Calculated results with some random noise added

approximate HSE06 run on bixbyite In₂O₃ (Ia3̄, No. 206), Zn-on-In substitution paired with a N-on-O substitution (Zn_In–N_O) finished: complex binding energy for N_O (q = 0) + Zn_In (q = -1) -> (N_O-Zn_In) (q = -1) (isolated defects minus complex) = 0.24 eV
approximate HSE06 run on wurtzite ZnO (P63mc), Cu on Zn's site next to N on O's site finished: complex binding energy for Fermi energy at the conduction band edge (isolated defects minus complex) = 0.37 eV
approximate r²SCAN run on ZnS (F4̄3m, No. 216), interstitial Ni (Niᵢ) diffusion, zinc-blende, neutral finished: migration barrier in all three dimensions = 0.82 eV
approximate r²SCAN run on CaF₂ (Fm3̄m, No. 225), vacancy-assisted diffusion of substitutional Cd on Ca sites, fluorite-type, -2 charge state finished: migration barrier in all three dimensions = 2.47 eV
approximate r²SCAN run on Y₃Al₅O₁₂ (Ia3̄d, No. 230), interstitial Zn (Znᵢ) diffusion, garnet, +2 charge state finished: migration barrier in all three dimensions = 1.06 eV
approximate HSE06 run on monoclinic HfO2 (P21/c), C on O's site next to La on Hf's site (remark: the host may rearrange around C_O–La_Hf(+5); C_O–La_Hf(+5) may not be converged; the host may rearrange around C_O(+6); C_O(+6) may not be converged) finished: complex binding energy for C_O (q = +6) + La_Hf (q = -1) -> (C_O-La_Hf) (q = +5) (isolated defects minus complex) = 1.82 eV
approximate HSE06 run on theta-Al₂O₃, interstitial H paired with a Hf-on-Al substitution (Hᵢ–Hf_Al) finished: E_CBM - E(2-/1-) = 0.08 eV
approximate HSE06 run on 4H-SiC, Ti-on-Si substitution paired with a S-on-C substitution (Ti_Si–S_C) finished: E(1+/2+) - E_VBM = 1.8 eV
approximate HSE06 run on rutile TiO₂ (P4₂/mnm, No. 136), interstitial H paired with a vacancy on the Ti sublattice (Hᵢ–V_Ti) (remark: sensitive to the host's soft mode; the host may rearrange around v_Ti–H_i(0); the host may rearrange around v_Ti(0)) finished: complex binding energy for neutral defects (isolated defects minus complex) = 2.06 eV
approximate HSE06 run on cubic Sc₂O₃, Zr-on-Sc substitution paired with a N-on-O substitution (Zr_Sc–N_O) finished: E(2-/0) - E_VBM = 5.34 eV
approximate HSE06 run on wurtzite AlN (P6₃mc, No. 186), N self-interstitial paired with a Ga-on-Al substitution (Nᵢ–Ga_Al) finished: complex binding energy for Fermi energy at mid-gap (isolated defects minus complex) = -0.09 eV
approximate HSE06 run on monoclinic ZrO₂ (P2₁/c, No. 14), vacancy on the O sublattice paired with a Ti-on-Zr substitution (V_O–Ti_Zr) finished: E(2+/3+) - E_VBM = 0.09 eV